A fitted model's guesses.

largely disordered PtY on amorphous SiO2 / ML-r2SCAN meta-GGA (remark: a learned potential made the glass) / work of adhesion W_ad for rigid separation: 2.79 J/m²
VSF3 homobilayer / ML-r2SCAN+rVV10 (remark: this method failed a lab check) / separation work: 0.244 J/m²